Machine-learning estimates, not calculations

The nearest-neighbour pair of the O_i defect and Li at an interstitial site in monoclinic HfO2 (space group P21/c) was studied in ML-predicted HSE06 (remark: shallow levels aren't counted), where its energy of the +1/-1 transition above the valence band top equals 2.12 eV.